Surrogate-model predictions

crystal	space group	case	functional	migration barrier [eV]
disilicon dinitride oxide	Cmc2_1	vanadium diffusing interstitially, orthorhombic, net charge 0	ML-HSE	0.68
tin(IV) oxide	P4_2/mnm	sulfur diffusing interstitially, rutile, net charge 0	surrogate r²SCAN	0.75
zirconium(IV) oxide	P2_1/c	oxygen-vacancy-assisted migration of oxygen-site chlorine, monoclinic, singly negative	surrogate r²SCAN	2.84
cadmium(II) telluride	F-43m	beryllium diffusing interstitially, zinc-blende, doubly positive	surrogate r²SCAN	0.61
zinc monoselenide	F-43m	cobalt diffusing interstitially, zinc-blende, doubly positive	ML-estimated r²SCAN	0.42
gallium monoarsenide	F-43m	gallium-vacancy-assisted migration of gallium-site lithium, zinc-blende, net charge -5	estimated HSE	1.79
LiTaO3	R3c	vanadium migration by the interstitial mechanism, rhombohedral, charge +2	surrogate r²SCAN	1.9
magnesium monoxide	Fm-3m	magnesium-vacancy-assisted migration of magnesium-site iron, rock-salt, singly negative	ML-predicted r²SCAN	2.33